crystal	theory	remark	n-type barrier height [eV]
WRh3 on AlP(110)	ML-r2SCAN with HSE06 band edges	this method failed a lab check	0.76
NbRh on BP(110)	ML-r2SCAN with HSE06 band edges	this method failed a lab check	1.33
RhSn/6H-SiC(000-1)	ML-r2SCAN with HSE06 band edges	this method failed a lab check	1.13
WIr3 on N-terminated diamond(110)	ML-r2SCAN with HSE06 band edges	this method failed a lab check	2.60
HfNi2Ga/diamond(110)	ML-r2SCAN with HSE06 band edges	this method failed a lab check	4.32
ErS/6H-SiC(000-1)	ML-r2SCAN with HSE06 band edges	this method failed a lab check; 4f levels left out	2.64
Sc3In/N-terminated diamond(100)	ML-r2SCAN with HSE06 band edges	this method failed a lab check	3.53
MgY/Ge(110)	ML-r2SCAN with HSE06 band edges	this method failed a lab check	0.58